Neural-network predictions (not simulated directly).

Formula  Functional  Remark  Formation energy E_f [eV atom⁻¹]
melt-quenched amorphous SiAlTaOx (Si:Al:Ta = 49:33:18)  ML-DFT-r2SCAN  a learned potential made the glass  -3.0